Approximate values from a learned model for materials that may not exist (not simulated directly):

ML-r²SCAN with HSE06 band edges gives the Sn$_4$As$_3$/SiGe(001) interface (remark: this method failed a lab check) a barrier height Φ$_{Bn}$ of 0.6 eV.

ML-r²SCAN with HSE06 band edges predicts that Sm on c-BN(001) (remark: this method failed a lab check; 4f levels left out) has a barrier height Φ$_{Bn}$ of 3.5 eV.